Estimates, from a fitted model

ML-estimated E_g [eV]:
In<sub>2</sub>Ho<sub>3</sub>Al<sub>3</sub>O<sub>12</sub> [Ia-3d]: 4.96
PdSiSe<sub>4</sub>: 1.27
K<sub>2</sub>Cd(SO<sub>3</sub>)<sub>2</sub> [R-3m]: 5.35
Nd<sub>4</sub>InAs<sub>0.4</sub>Sb<sub>0.6</sub>S<sub>9</sub>: 2.05
Rb<sub>0.75</sub>K<sub>0.25</sub>YTe<sub>2</sub>O<sub>6</sub>: 3.70
CsPbI0.63Br2.37: 2.28
Na0.02Ti0.98O2: 3.23
CsTmHgTe<sub>3</sub>: 1.71
Se<sub>10</sub>Li<sub>8</sub>O<sub>5</sub>: 2.06
SrMg<sub>2</sub>InN<sub>3</sub>: 2.03
CsSn<sub>0.03</sub>Ge<sub>0.97</sub>Br<sub>3</sub>: 2.37
Al<sub>0.11</sub>B<sub>0.89</sub>N [P6<sub>3</sub>mc]: 6.12
Ba<sub>3</sub>Nb<sub>2</sub>(SeO<sub>4</sub>)<sub>4</sub>: 3.88
Sr<sub>1.92</sub>Ba<sub>0.08</sub>MnO<sub>2</sub>Cu<sub>1.5</sub>S<sub>2</sub>: 1.69
Sr2Fe2Te2O11: 2.28
CoTi(BO<sub>3</sub>)<sub>2</sub>: 2.55